# ML estimates for known or invented materials

With ML-r²SCAN, we obtain for amorphous C42Si35H23 at 2.503 g/cm³ (remark: a learned potential made the glass) a static relative permittivity of 8.9.